# Machine-learning estimates for possibly hypothetical materials

Formula	Symmetry	Functional	Result
Cd4Se3S	Pm	ML-HSE06	electronic dielectric constant 5.80
Sr7CaMnTi7O24	R3m, No. 160	ML-r²SCAN+U and HSE06	electronic dielectric constant 5.23
ordered Sr0.5Ca0.5O2	P2/c, No. 13	ML-r²SCANh	electronic dielectric constant 2.97
barium lead titanium oxide BaPbTi2O6	P3m1, No. 156	ML-r²SCANh	electronic dielectric constant 5.76
La2SF4	P42/mnm, No. 136	ML-r2SCAN	r2SCAN high-frequency relative permittivity 3.65
Ba4InSbO8	Cmmm, No. 65	ML-r²SCAN and r²SCAN+rVV10	electronic dielectric constant 3.96
RaTaBO5	Cmcm, No. 63	ML-r2SCAN	electronic dielectric constant 3.89
CeTh6HfO16	F-43m	ML-HSE06	electronic dielectric constant 4.55
Mn2Ag4Ge3PtS9	P21/c, No. 14	ML-HSE06	electronic dielectric constant 6.93
Sr3Sn2O7	Cmc21	ML-HSE06, on the structure from r²SCANh	ion-clamped dielectric constant from the HSE06 hybrid functional 3.56
Sb2Te2OsRu	P4/nmm	ML-r²SCANh	electronic dielectric constant 17.9
scandium indium copper sulfide ScIn15Cu4S26	P2, No. 3	ML-HSE06	electronic dielectric constant 6.10
cadmium aluminum selenide Cd3Al2Se6	P21/c, No. 14	ML-r2SCAN	r2SCAN high-frequency relative permittivity 5.65
Sr2Sb2O2Po3	C2/m, No. 12	ML-HSE06	electronic dielectric constant 15.2
Cs3MnPb2Cl9	P1	ML-r²SCAN and r²SCAN+rVV10	electronic dielectric constant 3.39
Li-Gd-Au-Al compound LiGdAuAl	F-43m, No. 216	ML-HSE06	electronic dielectric constant 21.1